formula  functional  free energy of segregation to grain boundaries [eV]
Ta solute in Ti at 450 K  ML-DFT (r2SCAN)  -0.21
Hg solute in Au at 500 K  ML-DFT (r2SCAN)  -0.27
K solute in Ag at 450 K  ML-DFT (r2SCAN)  -0.88
Cd solute in Al at 650 K  ML-DFT (r2SCAN)  -0.37
P solute in Pt at 900 K  ML-DFT (r2SCAN)  -1.38
Mn in Ti at 700 K  ML-DFT (r2SCAN)  -0.17
O in Pt at 450 K  ML-DFT (r2SCAN)  -0.57
Tc in Ni at 900 K  ML-DFT (r2SCAN)  -0.22
Zr in Al at 800 K  ML-DFT (r2SCAN)  -0.43
Al in Ir at 500 K  ML-DFT (r2SCAN)  -0.26
Al solute in Ir at 600 K  ML-DFT (r2SCAN)  -0.24
Mg solute in Cu at 900 K  ML-DFT (r2SCAN)  -0.44